Machine-learning estimates, not calculations

yttrium(III) oxide (Ia-3), S<sub>i</sub> diffusion, bixbyite, net charge 0 by estimated r²SCAN -> migration barrier 1.31 eV
polar orthorhombic hafnium dioxide (Pca2<sub>1</sub>), Nb-for-Hf substitution next to a vanadium interstitial defect by ML-estimated HSE (remark: shallow levels aren't counted) -> transition level above valence band (-2/-3) 5.53 eV
4H-carborundum, Fe–Ti defect pair (Fe<sub>C</sub>–Ti<sub>Si</sub>) by estimated HSE -> binding energy (positive if they attract) (Fe_C(-1) + Ti_Si(-1) → Fe_C–Ti_Si(-2)) 0.93 eV
monoclinic gallia, C–Ge defect pair (C<sub>O</sub>–Ge<sub>Ga</sub>) by ML-estimated HSE (remark: shallow levels aren't counted) -> transition level above valence band (+1/0) 3.14 eV
wurtzite gallium(III) nitride, K–Ta defect pair (K<sub>Ga</sub>–Ta<sub>Ga</sub>) by ML-estimated HSE -> binding energy (positive if they attract) (K_Ga(-2) + Ta_Ga(+2) → K_Ga–Ta_Ga(0)) 1.99 eV
monoclinic ZrO2 (P21/c), Be on Zr's site next to Hf on Zr's site by ML-HSE (remark: shallow levels aren't counted) -> transition level above valence band (+1/0) 0.77 eV
α-quartz silicon dioxide, Al–N defect pair (Al<sub>Si</sub>–N<sub>O</sub>) by surrogate HSE -> binding energy (positive if they attract) (Al_Si(-1) + N_O(-1) → Al_Si–N_O(-2)) -1.78 eV
disilicon dinitride oxide (Cmc2<sub>1</sub>), Fe<sub>i</sub> diffusion, orthorhombic, singly positive by ML-r²SCAN -> migration barrier 0.46 eV
germanium-I, P–Mn defect pair (P<sub>Ge</sub>–Mn<sub>i</sub>) by surrogate HSE -> binding energy (positive if they attract) (Fermi level at mid-gap) -0.06 eV
aluminium nitride (P6<sub>3</sub>mc), P<sub>i</sub> diffusion, wurtzite, singly positive by ML-estimated r²SCAN -> migration barrier 1.21 eV
zinc(II) selenide (F-43m), Au<sub>i</sub> diffusion, zinc-blende, singly positive by ML-estimated r²SCAN -> migration barrier 0.49 eV
carbon (Fd-3m), vacancy-assisted diffusion of substitutional Sb on C sites, diamond-cubic, net charge 0 by estimated HSE -> migration barrier 10.4 eV
theta-Al2O3 (C2/m), F on O's site next to Zr on Al's site by ML-estimated HSE -> binding energy (positive if they attract) (Fermi level at mid-gap) -0.6 eV
rutile GeO2 (P42/mnm), Sb on Ge's site next to interstitial Li by surrogate HSE -> binding energy (positive if they attract) (Fermi level at the conduction band's bottom) -0.19 eV
hafnium zirconate (Pc), Ge–Sr defect pair (Ge<sub>Hf</sub>–Sr<sub>Hf</sub>), ordered alloy by ML-estimated HSE (remark: shallow levels aren't counted) -> transition level below conduction band (0/-2) 4.09 eV
zinc-blende ZnS, Ti–Cl defect pair (Ti<sub>Zn</sub>–Cl<sub>i</sub>) by ML-estimated HSE -> binding energy (positive if they attract) (between neutral defects) 1.98 eV